Values estimated by a neural network for real and hypothetical materials:

crystal, theory, remark, hole barrier from the first layer into the second [eV]
BaTiO3/BaZr0.25Ti0.75O3 on Ba0.5Sr0.5Zr0.25Sn0.75O3(001), an ML model of a dielectric-dependent hybrid + SOC, this method failed a lab check, 0.26
Ba0.5Pb0.5Hf0.75Ge0.25O3/PbHfO3 on KTa0.75Nb0.25O3(001), an ML model of a dielectric-dependent hybrid + SOC, this method failed a lab check, -0.21
"SrZr0.75Sn0.25O3/BaHf0.75Ti0.25O3 heterostructure, pseudomorphic on SrHf0.25Ti0.75O3(001)", an ML model of a dielectric-dependent hybrid + SOC, this method failed a lab check, -0.30
"BaZr0.5Sn0.5O3/BaZr0.75Sn0.25O3 heterostructure, pseudomorphic on BaZr0.75Sn0.25O3(001)", an ML model of a dielectric-dependent hybrid + SOC, this method failed a lab check, -0.07
"β-(Al0.25Ga0.75)2O3/β-Al0.5In0.5GaO3 heterostructure, pseudomorphic on β-Al0.25Ga1.75O3(001)", an ML model of a dielectric-dependent hybrid + SOC, this method failed a lab check, -0.24
"PbZr0.5Sn0.5O3/BaSnO3 heterostructure, pseudomorphic on KTaO3(001)", an ML model of a dielectric-dependent hybrid + SOC, this method failed a lab check, 1.24
"Sr0.5Pb0.5Sn0.75Ti0.25O3/KTa0.5Nb0.5O3 heterostructure, pseudomorphic on PrScO3(001)", an ML model of a dielectric-dependent hybrid + SOC, this method failed a lab check, 0.58
"β-Al0.25In0.25Ga1.5O3/β-(Al0.375Ga0.625)2O3 heterostructure, pseudomorphic on β-Al0.5Ga1.5O3(001)", an ML model of a dielectric-dependent hybrid + SOC, this method failed a lab check, 0.10
"BaHf0.5Ti0.5O3/Sr0.5Pb0.5Hf0.5Ti0.5O3 heterostructure, pseudomorphic on KTaO3(001)", an ML model of a dielectric-dependent hybrid + SOC, this method failed a lab check, -1.05
"β-(Al0.75Ga0.25)2O3/β-Al0.75In0.5Ga0.75O3 heterostructure, pseudomorphic on β-AlGaO3(001)", an ML model of a dielectric-dependent hybrid + SOC, this method failed a lab check, -0.53
"SrHfO3/KTaO3 heterostructure, pseudomorphic on LaScO3(001)", an ML model of a dielectric-dependent hybrid + SOC, this method failed a lab check, -0.39
LaLuO3/Ba0.5Sr0.5Hf0.25Ti0.75O3 on SrZr0.75Ti0.25O3(001), an ML model of a dielectric-dependent hybrid + SOC, this method failed a lab check, 0.19
β-Al0.75In0.25GaO3/β-AlGaO3 on β-Al0.75In0.5Ga0.75O3(−201), an ML model of a dielectric-dependent hybrid + SOC, this method failed a lab check, 0.19
"BaTiO3/PbZrO3 heterostructure, pseudomorphic on PrScO3(001)", an ML model of a dielectric-dependent hybrid + SOC, this method failed a lab check, -0.53
"β-Ga2O3/β-ScGaO3 heterostructure, pseudomorphic on β-Al0.5In0.25Ga1.25O3(010)", an ML model of a dielectric-dependent hybrid + SOC, this method failed a lab check, -0.11
"β-Al0.5In0.25Ga1.25O3/β-AlGaO3 heterostructure, pseudomorphic on β-Al0.25Ga1.75O3(010)", an ML model of a dielectric-dependent hybrid + SOC, this method failed a lab check, 0.12
"K0.5Ag0.5Ta0.5Nb0.5O3/SrSnO3 heterostructure, pseudomorphic on LaScO3(001)", an ML model of a dielectric-dependent hybrid + SOC, this method failed a lab check, 0.87
β-Al0.75In1.25O3/β-Al0.75In0.25GaO3 on β-Ga2O3(−201), an ML model of a dielectric-dependent hybrid + SOC, this method failed a lab check, 0.48
BaHf0.75Ge0.25O3/LaScO3 on Sr0.5Pb0.5HfO3(001), an ML model of a dielectric-dependent hybrid + SOC, this method failed a lab check, -0.36
"Ca0.5Pb0.5Zr0.5Hf0.5O3/Sr0.5Pb0.5TiO3 heterostructure, pseudomorphic on SrTiO3(001)", an ML model of a dielectric-dependent hybrid + SOC, this method failed a lab check, 0.01
"YLuO3/SrZrO3 heterostructure, pseudomorphic on YScO3(001)", an ML model of a dielectric-dependent hybrid + SOC, this method failed a lab check, 1.02
"β-(In0.125Ga0.875)2O3/β-(Al0.625Ga0.375)2O3 heterostructure, pseudomorphic on β-Ga2O3(001)", an ML model of a dielectric-dependent hybrid + SOC, this method failed a lab check, 0.19
"β-Ga2O3/β-Al0.75In0.5Ga0.75O3 heterostructure, pseudomorphic on β-Al0.75Ga1.25O3(−201)", an ML model of a dielectric-dependent hybrid + SOC, this method failed a lab check, -0.36
"β-AlIn0.25Ga0.75O3/β-Al0.5In0.5GaO3 heterostructure, pseudomorphic on β-Ga2O3(010)", an ML model of a dielectric-dependent hybrid + SOC, this method failed a lab check, -0.29